Surrogate-model predictions

compound & theory & work per unit area to separate the interface into two free surfaces [J m-2] \\
\hline
trigonal germanium dioxide (01-11) deposited on cadmium tin arsenide (110) & ML-predicted r2SCAN+rVV10 & 1.54 \\
RbAgO(110) deposited on potassium lanthanum sulfide (0001) & ML-predicted r2SCAN+rVV10 & 0.4 \\
tantalum phosphide (101) deposited on MgAg(110) & ML-predicted r2SCAN+rVV10 & 2.05 \\
trimolybdenum silicide (110) deposited on PtTe(0001) & ML-predicted r2SCAN+rVV10 & 2.45 \\